Q: What does ML-DFT (r2SCAN) give for AgAuGa4 (P4/mmm)?
A: The volume is 19.1 Å³/atom.

Q: What does ML-r2SCAN+rVV10 give for Na2SrGe2Te4 (R-3m)?
A: The volume is 29.7 Å³/atom.

Q: What does ML-r2SCAN+rVV10 give for LaYMgBr8 (C222)?
A: The volume is 33.7 Å³/atom.

Task: estimate the ML-DFT (r2SCAN) result for ZrSc9W31Au3 (C2).
Answer: volume 17.3 Å³/atom

Q: What does ML-DFT (r2SCAN) give for SrMg2InGa (I4mm)?
A: The volume is 26.1 Å³/atom.

Task: estimate the ML-r2SCAN+rVV10 result for HfGeSb6Te12 (P3m1).
Answer: volume 32.4 Å³/atom

Task: estimate the ML-DFT (r2SCAN) result for Ti4ZnAl11 (P4/mmm).
Answer: volume 15.3 Å³/atom

Task: estimate the ML-DFT (r2SCAN) result for Cs3SO3F3 (R3).
Answer: volume 21.7 Å³/atom

Task: estimate the ML-DFT (r2SCAN) result for Rb2NaInP2 (Ibam).
Answer: volume 29.2 Å³/atom

Task: estimate the ML-DFT (r2SCAN) result for MgY2Nb (P4/mmm).
Answer: volume 26.4 Å³/atom

Q: What does ML-DFT (r2SCAN) give for Y6Ag5In (Cmmm)?
A: The volume is 24.5 Å³/atom.

Task: estimate the ML-DFT (r2SCAN) result for W7VN12 (Pm).
Answer: volume 10.4 Å³/atom